Estimated by a model fitted to DFT

ML-estimated r2SCAN+rVV10 run on R-3m PdCoO2(01-12) on Fm-3m Pt(110) finished: ideal work of separation = 2.56 J/m²
ML-estimated r2SCAN+rVV10 run on tetragonal NiF₂ (100) with a cubic Ag₂O (100) overlayer finished: ideal work of separation = 1.22 J/m²
ML-estimated r2SCAN+rVV10 run on monoclinic BiVO₄ (010) with a D022 NbGa₃ (112) overlayer (remark: this method failed a lab check: work of separation) finished: ideal work of separation = 1.38 J/m²
ML-estimated r2SCAN+rVV10 run on fluorite-type DyH₂ (111) with an α-Ta (110) overlayer finished: ideal work of separation = 2.53 J/m²